Learned estimates of DFT results for materials that may not exist (not first-principles results)

Calculations on Cr4Si7Ag4GeO24 (P-1) with ML-r2SCAN+U shifted to the HSE06 gap yield a birefringence at 589 nm of 0.035.
With ML-r²SCAN, we obtain for Ba2Ca6Sc3Ta3O20 (Cmcm) a strongest infrared line's intensity of 3941 km/mol.
With ML-r²SCAN, we obtain for Ba5Nb4O15 (I4/mmm) a Debye temperature of the mean phonon frequency of 582 K.
Calculations on NbAlB (P-3m1) with ML-r²SCAN yield an interband ε2 (0.5 eV) of 27.3.
With ML-r²SCAN, we obtain for zinc cyanamide (R-3m) an electron polaron binding of 125 meV.
Calculations on Ba2SrCa2Se5 (I4/mmm) with ML-r2SCAN+rVV10 and r2SCAN yield a hole polaron binding of 61 meV.
With ML-r²SCAN, we obtain for CoAgZnGa (P4mm) a reflectance (633 nm) of 56.3 %.
Calculations on Sr2MgSb2N4 (P2_1/c) with ML-r²SCAN yield a cohesive energy of 3.89 eV/atom.
With ML-r²SCAN, we obtain for Hf2Zn2N (R-3m) a permittivity at 633 nm (ε2) of 24.2.
With ML-r²SCAN, we obtain for Li4Ga3Si3O12Br sodalite a minimum lattice thermal conductivity of 1.17 W/(m K).
Calculations on CaPdAl3 (Pnma) with ML-r²SCAN yield an elastic constant (C66) of 53.3 GPa.
With ML-r2SCAN+U, we obtain for BaMg7Mn8Sb4O26 (P1) a largest atomic moment of 4.2 μB.
Calculations on Sr2Sb2O5 (P2_1/c) with ML-r2SCAN+rVV10 shifted to the HSE06 gap yield an estimated onset above band gap of 0.195 eV.
With ML-r²SCAN, we obtain for Zn15Ga2Fe12Pt42 (I4mm) a reflectance (633 nm) of 62.6 %.
Calculations on B3H9C16O (I4/mmm) with ML-r²SCAN yield an ionic permittivity of 0.414.
With ML-r²SCAN, we obtain for ScAuC (C2/m) an interband ε2 (5 eV) of 7.83.
With ML-r2SCAN+rVV10 and r2SCAN, we obtain for BiScS3 (R3m) an elastic constant (C11) of 107 GPa.
With ML-r²SCAN, we obtain for Ra4Cu5 (Immm) an absorption of a small sphere in water (700 to 1350 nm) of 6.97 μm²/μm³.
With ML-r²SCAN, we obtain for Sr2Cu3Hf2 (Cmcm) a reflectance (550 nm) of 51.1 %.
Calculations on CsK3H8Se2O12 (Pma2) with ML-r2SCAN+rVV10 shifted to the HSE06 gap yield a birefringence at long wavelengths of 0.0149.
With ML-r²SCAN, we obtain for CaVFeAsP (P-1) an interband ε2 (3 eV) of 10.6.
Calculations on SmHfF7 (P2_1/c) with ML-r2SCAN shifted to the HSE06 gap yield an efficiency of an ideal solar cell 0.5 μm thick by direct absorption of 0.0 %.
With ML-r2SCAN+rVV10, we obtain for TlRb3Br4 (Cmmm) a cohesive energy of 3.07 eV/atom.
With ML-r2SCAN+rVV10, we obtain for amorphous zirconium silicon lanthanum oxide (Si/(Zr+Si+La) = 0.38, La/(Zr+Si+La) = 0.18) (remark: a learned potential made the glass) a mean bond length of 2.085 Å.